ML estimates for real and hypothetical materials (not first-principles results)

With ML-DFT-r2SCAN, we obtain for YSrCu2 in R-3m a plasma energy of 4.07 eV. With ML-r2SCAN with HSE06 band edges, we obtain for ZrGe on AlGaN2(0001) (remark: this method failed a lab check) an n-type SBH of 1.66 eV. With ML-r2SCAN+rVV10 with HSE06 band edges, we obtain for Zn(0001) on AlF3(11−20) (rhombohedral trifluoride structure) an n-type SBH of 1.31 eV. Calculations on yttrium tungstate in Pbcn with ML-r2SCAN+U yield an enthalpy of formation of -2.81 eV per atom. With ML-r2SCAN and r2SCAN+rVV10, we obtain for Nb2Ag7Bi3Te9S4 in Cmm2 an ε_inf of 10.1. Calculations on the interchange of one Ga atom and one Nb atom in Nb2Co3Ga in Cmmm (charge: 0) with ML-DFT-r2SCAN yield an energy required to interchange two atoms on nearby lattice sites of 0.88 eV. With ML-DFT-r2SCAN, we obtain for PuAgOInAl in R3 a predicted band gap of 0.00 eV. With ML-DFT-r2SCAN, we obtain for NiPdAu2 in P4mm a plasma energy of 5.68 eV.